compound	space group	system	functional	remark	result
bilayer Fe3S4	-	-	ML-r2SCAN+rVV10	this method failed a lab check	work of separation W_sep 0.38 J/m^2
C12H10N4	P21/c	-	ML-r2SCAN+rVV10	-	G 5 GPa
interface of MgSe0.6875S0.3125 with Zn0.0625Cd0.3125Mg0.625Se on InP(001)	-	-	ML-HSE06 + SOC	this method failed a lab check	ΔE_c (Zn0.0625Cd0.3125Mg0.625Se relative to MgS0.3125Se0.6875) -0.6 eV
amorphous Ga55P31B14 oxide	-	-	ML-r2SCAN	a learned potential made the glass	static dielectric constant ε_0 6.9
cubic ordered GaSb0.125As0.875 (111) surface	F-43m	-	an ML model of the study of adsorption in HSE06+D4 (starting from r2SCAN's structures)	-	sulfur adsorption energy E_ads at the HSE06-D4 level -0.5 eV
amorphous silicon aluminum boron zirconium oxide (Al/(Si+Al+B+Zr) = 0.12, B/(Si+Al+B+Zr) = 0.07, Zr/(Si+Al+B+Zr) = 0.05)	-	-	ML-r2SCAN+rVV10	a learned potential made the glass	modulus of elasticity 65 GPa
a-Ag–Ge–Se–S (10 at.% Ag, 31 at.% Ge, 40 at.% Se and 19 at.% S)	-	-	ML-r2SCAN+rVV10	a learned potential made the glass	gravimetric density 4.5 g/cm3
Sr5Bi5O13	P4/m	-	ML-HSE06	-	E_f -1.8 eV atom⁻¹
cubic SrS	Fm-3m	phosphorus-on-sulfur substitution	ML-HSE06	further charges may be stable	(0/1-) charge transition level above the VBM 1.6 eV
Sc2NiGe2	Immm	-	ML-r2SCAN	-	predicted band gap 0.0 eV
orthorhombic CoSc7S5	Cmcm	-	ML-r2SCAN	-	ω_p 2.3 eV
Al3Sc(111)/MgF2(101) stack	-	-	ML-r2SCAN+rVV10 with HSE06 band edges	-	n-type Schottky barrier 2.7 eV
a-In–Ge–Sb–Se (10 at.% In, 26 at.% Ge, 9 at.% Sb and 55 at.% Se)	-	-	ML-r2SCAN+rVV10	a learned potential made the glass	modulus of elasticity 27 GPa
Ga2Se2S	I41md	Te on Se's site, in the growth that favours it most	ML-r2SCAN+rVV10 with HSE06 band edges	further charges may be stable	defect formation enthalpy with the Fermi energy at midgap 0.2 eV
orthorhombic PtAgSbS3	P212121	-	ML-r2SCAN	-	m_e* 0.8 mₑ
a-SiS (atomic ratio Si:S = 10:90)	-	-	ML-r2SCAN+rVV10	a learned potential made the glass	ΔE_form -0.1 eV atom⁻¹